Crystal & Space group & Method & Predicted energy gap [eV] \\
\hline
Al6FeAs4P6Pt3 & P1 & an ML model of an optimally tuned hybrid with spin-orbit coupling & 0.89 \\
orthorhombic TaNCl$_{10}$ & Pbca & ML-DFT-HSE06 & 3.29 \\
trigonal Sr$_2$MgCl$_6$ & P$\bar{3}$ & ML-HSE06+D3 & 6.72 \\
triclinic C$_{30}$H$_{32}$N$_6$O$_2$ & P$\bar{1}$ & ML-DD-r2SCANH with spin-orbit coupling & 4.72 \\
cubic Sr$_2$MnTiO$_6$ & Pm$\bar{3}$m & ML-DFT-HSE06 & 2.48 \\
tetragonal Li$_2$TlMg$_4$InO$_8$ & I4mm & ML-evGW0 & 3.00 \\
Mg5OS4 & I-4 & ML-DFT-HSE06 & 4.18 \\
SiN4 & Pn-3m & ML-DFT-HSE06 & 4.42 \\
monoclinic TlFeBr$_6$ & C2 & ML-DFT-HSE06 & 2.11 \\
monoclinic Pb$_2$GePoO$_6$ & C2/m & ML-DFT-HSE06 & 2.37 \\
monoclinic KNpO$_2$(CrO$_3$)$_3$ & C2/c & ML-DFT-HSE06 & 1.99 \\
tetragonal Zr$_4$NS & I4$_1$md & ML-DFT-HSE06 & 0.00 \\